Estimates, from a fitted model

Table. ML-estimated c lattice parameter [Å].
YbHN (P4/nmm) | 5.75
tetragonal Fe1.77Ni0.96Ru0.108S0.162P (I-4) | 4.717
MoV2N6 (P42/mnm) | 5.40
tetragonal ZrGePt2 (I4/mmm) | 6.96
tetragonal Al2ErSi2 (I4/mmm) | 8.03
tetragonal Fe0.52Bi0.48OI (P4/nmm) | 11.90
Cd0.04Zn0.96O (P63mc) | 7.06
tetragonal CeCu2.17Ni0.03Si2 (I4/mmm) | 10.42
rhombohedral MgTe6S13 (R-3) | 14.15
hexagonal Mo6Ti2Se6 (P63/m) | 4.153
LuTe2CO2 (I4/mmm) | 10.66
hexagonal ZnRbCl3 (P63/mmc) | 8.21
rhombohedral CdSr3SiO6 (R-3c) | 10.86
hexagonal ErSnPt0.5Pd1.5 (P63/mmc) | 9.39
tetragonal PtBaF4 (P4/nmm) | 9.02
tetragonal Pd2YSb2 (I4/mmm) | 11.44